Surrogate-model predictions

At the surrogate r2SCAN+rVV10 level, Im-3m Mo(110) on R-3m KYS2(0001) (remark: this method failed a lab check: work of separation) shows an ideal work of separation (W_sep) of 0.3 J/m².
At the surrogate r2SCAN+rVV10 level, I4/mmm TaNi2(110) on P63/mmc Ti3AlC2(0001) shows an ideal work of separation (W_sep) of 4.6 J/m².
According to surrogate r2SCAN+rVV10, P63/mmc C(0001) on P-3m1 SrMg2Sb2(0001) (remark: this method failed a lab check: work of separation) has an ideal work of separation (W_sep) of 0.27 J/m².
According to surrogate r2SCAN+rVV10, P63/mmc WB2(10-12) on P42/mnm MnF2(101) (remark: this method failed a lab check: work of separation) has an ideal work of separation (W_sep) of 1.43 J/m².